Machine-learning estimates, not calculations

FeNi (101) [P4/mmm] on top of Ca2SnO4 (101) [Pbam] by estimated r²SCAN+rVV10 (remark: this method failed a lab check: work of separation) → ideal work of separation 1.41 J/m^2
YCo5 (0001) [P6/mmm] on top of Al (100) [Fm-3m] by estimated r²SCAN+rVV10 → ideal work of separation 4.25 J/m^2
Ta2N (0001) [P-31m] on top of Pd13Te3 (111) [Fd-3m] by estimated r²SCAN+rVV10 → ideal work of separation 4.6 J/m^2
Hf3Ge2 (110) [P4/mbm] on top of Sr2SnS4 (010) [Ama2] by estimated r²SCAN+rVV10 (remark: this method failed a lab check: work of separation) → ideal work of separation 2.14 J/m^2
NbP (101) [I41md] on top of RbHoO2 (0001) [R-3m] by estimated r²SCAN+rVV10 (remark: this method failed a lab check: work of separation) → ideal work of separation 0.63 J/m^2
R-3c InF3(11-20) on R-3 CrCl3(0001) by estimated r²SCAN+rVV10 → ideal work of separation 0.23 J/m^2
La (111)/Y2Si2O7 (110) stack by estimated r²SCAN+rVV10 (remark: this method failed a lab check: a work of adhesion's change between two substrates) → ideal work of separation 1.23 J/m^2
CaAg (001) [Cmcm] on top of BaSnO3 (110) [Pm-3m] by estimated r²SCAN+rVV10 (remark: this method failed a lab check: work of separation) → ideal work of separation 2.15 J/m^2
Nb (110) [Im-3m] on top of RbCaF3 (110) [Pm-3m] by estimated r²SCAN+rVV10 (remark: this method failed a lab check: work of separation) → ideal work of separation 0.91 J/m^2
LaGaO3 (110) [Pnma] on top of ZnS (110) [F-43m] by estimated r²SCAN+rVV10 → ideal work of separation 0.8 J/m^2
Pb (001)/RuO2 (100) stack by estimated r²SCAN+rVV10 (remark: this method has passed no lab check, and failed one on pairs that react) → ideal work of separation 1.18 J/m^2
TiSi (110) [Pnma] on top of Ca2Ge (011) [Pnma] by estimated r²SCAN+rVV10 (remark: this method failed a lab check: work of separation) → ideal work of separation 1.67 J/m^2